formula, symmetry, functional, states at Fermi level [per eV per atom]
hexagonal Ta11Si6B4, "P63/mcm, No. 193", ML-r²SCAN, 0.319